Rough figures, taken from calculations and perturbed at random

{"compound": "monoclinic HfO2", "space_group": "P21/c", "system": "Zr on Hf's site next to interstitial Li", "method": "approximate HSE06", "remark": "some electrons of Zr_Hf–Li_i(-1) may be the host's own; some electrons of Li_i(-1) may be the host's own", "association energy for EF at the CBM (positive if bound) [eV]": 0.3}
{"compound": "4H-CSi", "system": "complex of a Mg-for-Si substitution and a vacancy on the Si sublattice", "method": "approximate HSE06", "remark": "Mg_Si–v_Si(-1) can rearrange into a lower defect; the host may rearrange around Mg_Si–v_Si(-1); Mg_Si–v_Si can rearrange into a lower defect; v_Si can rearrange into a lower defect", "association energy for Mg_Si^{-1} + V_Si^{0} ⇌ (Mg_Si-V_Si)^{-1} (positive if bound) [eV]": 0.67}